Rough figures, taken from calculations and perturbed at random.

For MoO₃(100) on a ZnSe(110) substrate, approximate r2SCAN+rVV10 with HSE06 band edges gives the conduction band offset of MoO₃ with respect to ZnSe as -1.38 eV.
Approximate r2SCAN+rVV10 with HSE06 band edges puts the conduction band offset of TlBr with respect to La₂O₃ for TlBr(110) on a trigonal La₂O₃(0001) substrate at -3.23 eV.
Within approximate r2SCAN+rVV10 with HSE06 band edges, the conduction band offset of YNiSb with respect to LuNbO₄ for YNiSb(110) on a LuNbO₄(110) substrate comes to about -0.19 eV.
The conduction band offset of AlSb with respect to Ba₂CaWO₆ that approximate r2SCAN+rVV10 with HSE06 band edges assigns to AlSb(110) on a Ba₂CaWO₆(112) substrate is 0.5 eV.
For R-3m SrCN2(01-12) on R-3c NdAlO3(01-12) (remark: 4f levels left out), approximate r2SCAN+rVV10 with HSE06 band edges gives the conduction band offset of SrCN₂ with respect to NdAlO₃ as -1.0 eV.
For RbLuO₂(0001) on a hexagonal BN(0001) substrate, the conduction band offset of RbLuO₂ with respect to BN expected from approximate r2SCAN+rVV10 with HSE06 band edges is 4.2 eV.
For ZnSiO₃(100) on an InSe(0001) (P6₃/mmc) substrate, the conduction band offset of ZnSiO₃ with respect to InSe at the approximate r2SCAN+rVV10 with HSE06 band edges level of theory is 3.2 eV.
Within approximate r2SCAN+rVV10 with HSE06 band edges, the conduction band offset of YOF with respect to Na₃OCl for YOF(0001) on a Na₃OCl(100) substrate comes to 1.31 eV.
